| formula | method | grain boundary segregation free energy [eV] |
|---|---|---|
| Y solute in Cu at 400 K | ML-r2SCAN | -1.47 |